Machine-learning estimates, not calculations

Task: estimate the ML-HSE06 result for N on O's site next to interstitial N in HfO2 [Pca21] (remark: shallow levels aren't counted).
Answer: ε(+4/+2) − E_V 1.4 eV

Q: What does ML-HSE06 give for the Cl_i defect directly beside N at a site normally held by O in α-Al2O3 (remark: shallow levels aren't counted)?
A: The position of the +4/+2 level above the VBM is 0.62 eV.